Estimated by a model fitted to DFT

formula	symmetry	system	method	remark	result
tetragonal zirconium(IV) oxide	-	diffusion of interstitial vanadium, 2+ charge state	ML-r²SCAN	-	migration barrier 2.42 eV
C	Fd-3m	Cu at an interstitial site and Be substituting for C on neighbouring sites	surrogate HSE06	-	binding energy of the pair in charge state -1 3.87 eV
diamond cubic Si	Fd-3m	extra, interstitial beryllium atom beside a Sn_Si substitution	ML-estimated HSE06	shallow levels aren't counted	E(+2/0) − E_VBM 0.47 eV
4H-SiC	-	Cl on Si's site next to a vacancy of Si	ML-estimated HSE06	shallow levels aren't counted	ε(-2/-3) above the valence band maximum 3.08 eV
quartz (SiO2)	P3221	F on O's site next to Li on Si's site	ML-HSE06	shallow levels aren't counted	+1/0 charge-state transition energy above the VBM 1.29 eV
zinc-blende GaAs	F-43m	first-neighbour pair formed by an interstitial Na atom and the Ge_Ga substitutional defect	surrogate HSE06	shallow levels aren't counted	+2/0 level relative to the VBM 1.19 eV
bixbyite In2O3	Ia-3	vacant In site with the Cu_i defect as its nearest neighbour	surrogate HSE06	-	binding energy with pair and constituents neutral 3.83 eV
monoclinic HfO2	-	P_O substitutional defect next to W on the Hf sublattice	surrogate HSE06	-	binding energy of the pair in charge state +7 -1.43 eV
anatase TiO2	-	nearest-neighbor pair of tin on the titanium site and selenium replacing an oxygen atom	ML-estimated HSE06	shallow levels aren't counted	+2/0 ionization level above the VBM 1.84 eV
wurtzite GaN	-	Y_Ga-Ni_i pair	surrogate HSE06	-	binding energy (positive if they attract) (Y_Ga(0) + Ni_i(0) → Y_Ga–Ni_i(0)) 0.21 eV
bixbyite Y2O3	-	Zn_Y-O_i pair	ML-estimated HSE06	-	binding energy (positive if they attract) (between neutral defects) 0.9 eV
corundum (Al2O3)	-	Ag_Al substitutional defect next to Li occupying one Al site	estimated HSE06	-	binding energy (attraction positive) for Ag_Al(-2) + Li_Al(-2) → Ag_Al–Li_Al(-4) -1.57 eV
quartz-type GeO2	-	C_O–V_O pair [0]	estimated HSE06	-	energy barrier for diffusion (excluding formation) 3.14 eV
zinc-blende SiGe	F-43m	Sn atom occupying a Ge site next to an extra, interstitial N atom, an ordered alloy	estimated HSE06	shallow levels aren't counted	transition level above valence band (+1/0) 0.2 eV
β-Ga2O3	-	single Cu interstitial and a vacant O site on neighbouring sites	estimated HSE06	shallow levels aren't counted	ε(+3/+1) referenced to the valence band edge 2.17 eV
BeO	P63mc	migration of interstitial Pt, wurtzite, charge +2	ML-estimated r2SCAN	-	migration enthalpy 1.65 eV
bulk hexagonal BN	-	P_B substitution beside an Al_B substitution	ML-HSE06	shallow levels aren't counted	+2/0 charge-state transition energy above the VBM 2.9 eV
Sc2O3	Ia-3	Fe_Sc-V_Sc pair [-3], bixbyite	ML-predicted HSE06	-	migration enthalpy 2.3 eV
wurtzite AlN	P63mc	complex of lutetium in place of one aluminum atom and magnesium on the aluminum site	estimated HSE06	-	fixed-charge binding energy for Lu_Al(0) + Mg_Al(0) → Lu_Al–Mg_Al(0) 0.14 eV
zinc-blende GaP	F-43m	In on Ga's site next to interstitial N	ML-estimated HSE06	-	pair binding energy at total charge 0 0.07 eV
BAs	F-43m	interstitial La atoms [+1], zinc-blende	surrogate HSE06	-	migration energy 2.05 eV
rutile SnO2	-	single Al atom replacing Sn next to Mg on the Sn sublattice	ML-HSE06	shallow levels aren't counted	ε(-1/-2) − E_V 1.55 eV
β-Si3N4	-	O_N-Mn_i pair	ML-estimated HSE06	-	fixed-charge binding energy (q = -3) 1.55 eV